ML-r2SCAN+rVV10 with HSE06 band edges predicts that an I_Te center in ordered ZnTe0.25Se0.75 [R3m, no. 160] (remark: further charges may be stable) has an acceptor ionization energy (0/-1) of 1.70 eV.

ML-HSE06, on the structure from r2SCAN+U gives MnSrBa3O5 [I4/m, no. 87] an electronic part of the relative permittivity (ε_el) of 3.85.

ML-r²SCAN predicts that the (100) surface of Sr5Rh6Mn6 [Im-3m] has a surface formation energy of 0.98 J m⁻².

ML-r²SCAN gives LaAlC3N6 [R3, no. 146] a r2SCAN-BTE orientationally averaged lattice thermal conductivity at 300 K in the isotopically pure limit of 2.59 W m-1 K-1.

ML-HSE06 with spin–orbit coupling gives Hg0.6875Mg0.3125Se/Al0.125Ga0.875Sb on InAs0.6875Sb0.3125(001) (remark: this method failed a lab check) a conduction-band offset (Al0.125Ga0.875Sb minus Hg0.6875Mg0.3125Se) of 0.93 eV.

ML-r2SCAN with HSE06 band edges gives VNi2Ga on c-BN (110) (remark: this method failed a lab check) an electron barrier height of 2.92 eV.

ML-r2SCAN+rVV10 predicts that V2Zn3O [Pbam, no. 55] has a shear modulus G of 75 GPa.

ML-DD-RSH-CAM predicts that a V_P center in Sn3P4 [P-43m, no. 215] (remark: further charges may be stable) has an acceptor ionization energy (0/-1) of 0.67 eV.

ML-r2SCAN+rVV10 with HSE06 band edges predicts that a V_Se center in RhCoKSe3 [P21/m, no. 11] (in the growth environment that most promotes this defect) (remark: further charges may be stable) has a ΔH_f (E_F = E_VBM + E_g/2) of 1.67 eV.

ML-r²SCAN gives Sc2MgSiAsN13 [P222, no. 16] a shear modulus G of 28.0 GPa.

ML-r2SCAN+rVV10 gives CuAu (101) on top of PdCoO2 (01−12) (delafossite type) (remark: this method failed a lab check) a work of separation of 1.74 J m⁻².

an ML model of a dielectric-dependent hybrid with spin–orbit coupling predicts that KNbO3/K0.5Na0.5SbO3, pseudomorphic on LaGaO3(001) (remark: this method failed a lab check) has a conduction-band offset (K0.5Na0.5SbO3 minus KNbO3) of -0.98 eV.

ML-HSE06 gives LuHoP2Se8 [P4/m, no. 83] an electronic part of the relative permittivity (ε_el) of 6.80.

ML-r²SCAN gives Fe2Pd5Ge [Pbam, no. 55] a compression modulus of 173 GPa.

an ML model of a dielectric-dependent hybrid with spin–orbit coupling gives SrSnO3/Sr0.5Pb0.5ZrO3, pseudomorphic on AgTa0.75Nb0.25O3(001) (remark: this method failed a lab check) a valence-band offset (SrSnO3 minus Sr0.5Pb0.5ZrO3) of -1.72 eV.

ML-r2SCAN+rVV10 with HSE06 band edges predicts that tetragonal AlInAs2 (112) [zincblende (110)] covered by tetragonal KN3 (001) has a valence-band offset (KN3 minus AlInAs2) of -2.13 eV.

ML-r2SCAN+rVV10 predicts that 6H SiC(0001)B on I-42m Ag2BaGeS4(001) (remark: this method failed a lab check) has a work of separation of 1.68 J m⁻².

ML-r2SCAN+rVV10 predicts that Ni3GeS5 [P3m1] has a compression modulus of 68 GPa.

ML-r2SCAN with HSE06 band edges gives Mn on Cu's site in Cu2HgSiS4 [Pmn21] (remark: further charges may be stable) a (+1/0) charge transition level above the VBM of 1.57 eV.

ML-r²SCAN predicts that a (101)-oriented surface of HfSi8N12 [P21/m, no. 11] has an ionization energy of 5.57 eV.

ML-r2SCAN+rVV10 gives a V_In^× center in AgGe2InTe4 [I-42m, no. 121] (μ_In at the In-rich limit) an E_f of 1.75 eV.

ML-RPBE gives a (100)-oriented surface of ordered In0.75Ga0.25As [P-43m, no. 215] a RPBE adsorption energy of N of 1.56 eV.

ML-r2SCANh gives CuSrO2 [R-3m, no. 166] an ε(0) of 8.1.

ML-r²SCAN gives IrSc2Ge3 [P-6m2, no. 187] an estimated energy gap of 0.00 eV.